# A fitted model's guesses (not first-principles results)

We ran ML-DFT (r2SCAN) on a neutral Vac_Au center in AuIn (Cmcm) (Au-rich conditions) and found that its defect formation enthalpy ΔH_f is 0.67 eV. When a (100) slab of Hg2MgTe4Zn (I-4) is calculated with ML-DFT (r2SCAN), the E_surf is 0.30 J/m2. We ran ML-r2SCAN with HSE06 band edges on a N_i center in CdN2Th (Pna2_1) (remark: further charges may be stable) and found that its trap level E_t − E_v (+/0) is 1.09 eV. When 31Ta2O5-41.3SrO-15.9Bi2O3-11.9La2O3 glass (mol%) is calculated with ML-r2SCAN with HSE06's shift (remark: a learned potential made the glass; this method failed a lab check), the estimated Tauc gap is 4.23 eV. When RbLuSe2(11-20) (R-3m) on CsS(011) (Immm) is calculated with ML-r2SCAN+rVV10 (remark: this method failed a lab check), the ideal work of separation (W_sep) is 0.39 J/m2. When the interface between MoRh3 and InP(110) is calculated with ML-DFT (r2SCAN), the energy per unit interface area is 0.26 J/m2. When B2BeCo4HfLu (Pnma) is calculated with ML-DFT-PBEsol, the K_0 is 207 GPa. We ran ML-r2SCAN+rVV10 on CdCs2O4Sn (I-4) and found that its hole effective mass is 2.96 m₀. When a (010) slab of MgN4Sc2Si (Pc) is calculated with ML-DFT (r2SCAN), the E_vac − E_VBM is 3.98 eV. We ran ML-DFT (r2SCAN) on a neutral Vac_C center in C4H12O10Sr (P-1) (C-rich conditions) and found that its defect formation enthalpy ΔH_f is 1.25 eV. We ran ML-hybrid DFT (HSE06) on Mn2ZrS6 (R-3c) and found that its estimated band-gap energy is 0.84 eV. We ran ML-r2SCAN+rVV10 with HSE06 band edges on Sb(0001) on top of Bi2O3(−101) and found that its Φ_Bn is 1.89 eV. We ran ML-DFT (r2SCAN) on the Al(Cd) alloy at 800 K and found that its free energy change per solute atom on segregation from the bulk to grain boundaries is -0.37 eV. When a N_Se center in scandium(III) selenide (Fddd) is calculated with an ML model of the study of a defect (r2SCAN, against HSE06's band edges) (remark: further charges may be stable), the defect formation energy (DFE) with E_F at the center of the band gap, under defect-favoring growth conditions is 1.41 eV. When the La_Ta + Ta_La antisite pair in lanthanum heptatantalate (P-6c2) (charge: 0) is calculated with ML-DFT (r2SCAN), the E_f (close antisite pair) is 3.23 eV. When Ag3Sc2Y (P4/mmm) is calculated with ML-DFT (r2SCAN), the estimated band-gap energy is 0.00 eV. We ran ML-RPBE on the (112) surface of CrZnAl2 (P4/mmm) and found that its energy of hydrogen adsorption with the revised Perdew–Burke–Ernzerhof (RPBE) functional is -0.11 eV. We ran ML-DFT (r2SCAN) on Ga2Ge6Pt12Ti (P4/mmm) and found that its estimated band-gap energy is 0.00 eV. When CdZn4S5 (Imm2) is calculated with ML-r2SCAN+rVV10, the isotopically pure average lattice thermal conductivity at 300 K (r2SCAN, BTE) is 14.1 W/m·K. We ran ML-DFT (r2SCAN) on the interface between crystalline Hf3AlC4 and HfO2, with 4.5 O/nm² at the interface (remark: a learned potential made the glass; this method failed a lab check) and found that its effective metal work function is 3.55 eV. When Cs4NbO12Ta3 (R3) is calculated with ML-DD-r2SCANH with spin-orbit coupling, the estimated band-gap energy is 5.75 eV. We ran ML-DFT (r2SCAN) on As2IrO8Rb (R-3) and found that its estimated band-gap energy is 0.36 eV. When NbGaSi (Cmcm) is calculated with ML-DFT (r2SCAN), the ρ(300 K) is 20.7 μΩ·cm. We ran ML-hybrid DFT (HSE06) on C2Ge3O10S2 (C2/m) and found that its ε_inf is 2.86.